Estimates, from a fitted model

# ML-estimated maximum zone-centre phonon frequency [cm⁻¹]; ML-estimated thermal conductivity [W/(m K)]; ML-estimated bulk modulus B [GPa]; ML-estimated atomic volume [Å³]; ML-estimated formation enthalpy per atom [eV/atom]
As0.92Sb0.08: 260, 2.1, 42.8, 22.6, -0.01
niobium silver carbide NbAgC2: 940, 20, 181, 12.04, -0.04
lithium chromium tin selenide LiCrSnSe4: 310, 1.0, 44.4, 22.5, -0.75
Ta11(MgO6)5: 870, 5.6, 207, 11.36, -3.1
CuSbTe: 200, 2.4, 43.1, 26.5, -0.10
KBaSb (space group P4/nmm): 140, 1.1, 21.5, 41.5, -0.9
CaSb0.2Rh0.8O3: 700, 2.6, 160, 11.54, -2.1
Pr2O2CN2: 1900, 4.4, 111, 15.76, -2.3
Zr6Si4.98Ge0.02 (space group Ibam, no. 72): 420, 17, 141, 17.94, -1.0
Rb2NaAsSF12: 830, 0.63, 16.2, 15.90, -2.4
Ag9SbW3O16: 910, 0.8, 74, 14.28, -1.2
thallium dilead pentabromide: 140, 0.36, 18.8, 31.2, -1.0
Nb3CNCl16: 1100, 0.9, 10.5, 26.5, -1.1
sodium molybdenum oxide NaMoO4: 950, 2.4, 39.4, 14.02, -2.0
AgBiCl6Rb2: 280, 0.43, 26.8, 30.5, -1.5
Cs2Rb6SnPt3Br24: 240, 0.45, 11.8, 33.3, -1.2
NaCl3O4: 890, 1.5, 14.8, 17.63, -0.49
K3Sb2I9: 170, 0.34, 12.6, 43.7, -0.9
magnesium zinc arsenide Mg2ZnAs2: 280, 2.4, 55, 20.5, -0.60
Ho2NCl3: 450, 2.1, 43.2, 22.2, -2.4
YNaCl4O12: 1100, 1.4, 24.4, 14.77, -0.72
Li2.4As0.6Se0.6: 400, 2.7, 33.9, 16.85, -1.1
calcium sodium rhenium oxide Ca2NaReO6: 820, 2.4, 97, 12.36, -2.5
rubidium palladium nitride Rb2PdN2: 1100, 2.2, 30.8, 22.8, -0.19
GeTe4Zn2 (space group R-3, no. 148): 240, 2.0, 34.2, 29.4, -0.37
GeGa4S8: 430, 2.0, 43.7, 21.8, -0.9
sodium boride NaB6 (space group Pm-3m, no. 221): 1300, 38, 133, 9.78, -0.16
PBr3F2: 760, 1.1, 7.2, 27.3, -1.2
rubidium sodium neodymium chloride Rb2NaNdCl6: 270, 0.8, 19.6, 30.8, -2.4
CLiNS: 2100, 3.9, 14.8, 17.72, -0.39
Bi4As3I3O21: 840, 1.3, 72, 14.31, -1.0
SmRe2 intermetallic: 240, 11, 185, 19.03, -0.13